Machine-learning estimates, not calculations

According to ML-estimated HSE06, a complex of a lutetium atom occupying a hafnium lattice site and a hafnium vacancy in monoclinic HfO2 [P21/c] (remark: shallow levels aren't counted) has a transition level below conduction band (-3/-5) of 3.3 eV.